Approximate values: calculated results with some random noise added.

Result for the vacancy–vacancy complex (Vac_O–Vac_O) in monoclinic O₂Zr (P2₁/c, No. 14), approximate HSE level, binding energy (positive if they attract) (v_O(+2) + v_O(+2) → v_O–v_O(+4)): about -0.18 eV.
The approximate r²SCAN value of the segregation energy per defect for a Σ27(115) grain boundary in Cu with S at both interstitial site 1 and the loose substitutional site (2-fold supercell) is -0.68 eV.
With the approximate r2SCAN+rVV10 with HSE06 band edges functional, the hole barrier from the lower sheet into the upper for Bi2Te2Se on WSi2N4 (remark: this method failed a lab check: barrier for holes) works out to about -0.17 eV.
For reference, the approximate HSE metastable transition level above valence band (+8/+7) for the C–C complex (C_O–C_O) in cubic In₂O₃ (remark: C_O–C_O(+8) is lower with its parts further apart; C_O–C_O(+8) may not be converged; a level of C_O–C_O may be missing) is 0.70 eV.
According to approximate HSE, the segregation energy (from the interior of Si) for C_Si at the GaP/Si(001) heterointerface (1.69×10¹⁴ cm⁻²) equals about -0.41 eV.
Within the approximate HSE approximation, the transition level below conduction band (+3/+1) for the C–C complex (C_Ga–C_N) in wurtzite GaN (P6₃mc, No. 186) (remark: the host may rearrange around C_Ga–C_N(+3)) takes the value 2.39 eV.
At the approximate PBE0 level, the binding energy (positive if they attract) (N_O(-1) + Zn_Al(-1) → N_O–Zn_Al(-2)) for the N–Zn complex (N_O–Zn_Al) in alpha-Al₂O₃ (R-3c, No. 167) is -0.4 eV.
Method: approximate r²SCAN; property: migration barrier (at least along [1 1 1]); structure: O-vacancy-assisted migration of O-site C in bixbyite In₂O₃ (Ia-3, No. 206, neutral charge state) (remark: r2SCAN's barrier changed by -0.36 eV from the smaller supercell to the larger, so it may not be converged in the cell's size); value: about 1.79 eV.
The approximate r²SCAN result for the segregation energy (from the interior of Si0.75Ge0.25) of As incorporated on Ge or Si sites at the boundary between the Si₀.₇₅Ge₀.₂₅ layer and the underlying Si(001) (0.84×10¹⁴ cm⁻²) (remark: the alloy is an ordered stand-in) is about 0.0 eV.
The approximate PBE0 prediction for the transition level above valence band (+1/-1) of the Al–La complex (Al_Si–La_Zr) in zircon (O₄SiZr) (remark: the host may rearrange around Al_Si–La_Zr(+1)) is 1.2 eV.
The approximate HSE value of the transition level below conduction band (-2/-3) for the Ti–O complex (Ti_Zr–Oᵢ) in monoclinic O₂Zr (P2₁/c, No. 14) (remark: the host may rearrange around Ti_Zr–O_i(-3)) is about 0.9 eV.
Here the binding energy (positive if they attract) (between neutral defects) for the C–vacancy complex (C_N–Vac_N) in w-AlN is given by approximate HSE as 3.55 eV.
If approximate r²SCAN is used for the Si–vacancy complex (Si_Hf–Vac_Hf) in monoclinic ordered Hf₀.₅Zr₀.₅O₂ (Pc, No. 7, modeled as an ordered alloy) (remark: the host may rearrange around Si_Hf–v_Hf(-1); the host may rearrange around v_Hf(-1); v_Hf can rearrange into a lower defect), the resulting binding energy (positive if they attract) (Si_Hf(0) + v_Hf(-1) → Si_Hf–v_Hf(-1)) is about 1.33 eV.
Turning to P4/nmm LaCuOSe(102) on Pbca PdS2(001), the approximate r2SCAN+rVV10 work of separation amounts to about 0.80 J/m².
